Every entry in this file is a machine-learned estimate of what the listed functional would return, not a calculated or measured result. Some random noise has been added.

In the ML-HSE06 description of an added H atom on top of the layer next to the Nb adatom in monolayer MoSe2, the neutral-pair binding energy (positive when the pair is more stable than its separate neutral parts) is 1.4 eV.
Checked the ML-HSE06 defect binding energy (pair and separate parts all uncharged, positive means bound) for a pair of adjacent defects in bixbyite Sc2O3 comprising one As atom in place of a host O atom and La on the Sc sublattice and got -0.2 eV.
ML-HSE06 predicts the association energy (energy released on pairing, with all species neutral) for the 1NN complex of B substituting for W with one P atom in place of a host W atom in monolayer WSe2 to be 1.6 eV.
The ML-HSE06 defect-pair binding energy for a pair of adjacent defects in rock-salt MgO comprising the Cl-on-O substitution and the Mn_Mg substitutional defect (remark: all defects neutral) is about 1.7 eV.
We consider a single P atom replacing O and the F-on-O substitution in adjacent positions in the rock-salt MgO lattice, for which the ML-HSE06 neutral complex binding energy is 4.8 eV.
Turning to the nearest-neighbour pair of the Au interstitial and the S_N substitutional defect in bulk hexagonal BN, the ML-HSE06 binding energy (separated minus paired, all defects neutral) amounts to 3.8 eV.
The entry for SnO2 containing Fe at an interstitial site and interstitial Al as nearest neighbours records the ML-HSE06 pair binding energy (neutral charge states, negative if unbound) as -1.0 eV.
Next is the first-neighbour pair formed by Mo at a site normally held by C and a substitutional Na atom in C (Fd-3m), where ML-HSE06 puts the neutral-pair binding energy at 4.1 eV.
The ML-HSE06 result for the defect binding energy (pair and separate parts all uncharged, positive means bound) of substitutional Se on the S site and the N adatom side by side in monolayer MoS2 is -0.4 eV.
For the pairing energy (isolated neutral defects minus neutral pair, positive if bound) of an interstitial Au atom with the As_N substitutional defect as its nearest neighbour in wurtzite GaN, ML-HSE06 yields 0.50 eV.
